| compound | symmetry | case | functional | remark | result |
|---|---|---|---|---|---|
| KNb0.5Sb0.5O3/CaTiO3 on PbSnO3(001) | - | - | an ML model of a dielectric-dependent hybrid+SOC | this method failed a lab check | ΔE_v (first layer relative to the second layer) -0.38 eV |
| monoclinic Ba10Ac3La3Cl2O18 | #4 | - | ML-DFT-HSE06 | - | high-frequency relative permittivity 3.55 |
| tetragonal Cr3W2(100) surface | #136 | - | ML-RPBE | - | Cl adsorption energy (RPBE) -2.03 eV |
| rhombohedral Sc2MnTi3S8 | #166 | - | ML-DFT-r2SCAN | - | estimated bandgap 0.00 eV |
| orthorhombic Sr2SiAu3 | #25 | - | ML-DFT-r2SCAN | - | intraband plasma frequency 4.21 eV |
| Ca3TmRh8 | R3m | Tm and Rh on each other's sites, charge: 0 | ML-DFT-r2SCAN | - | swap energy ΔE_swap for two nearby atoms 1.85 eV |
| I-42d SiO2(100) on P4mm BaTiO3(100) | - | - | ML-r2SCAN+rVV10 | this method failed a lab check | work of separation (WoS) 1.96 J m-2 |
| orthorhombic CaAlMoO4 | #74 | - | ML-r2SCAN+U | - | electron effective mass m* 0.54 m_e |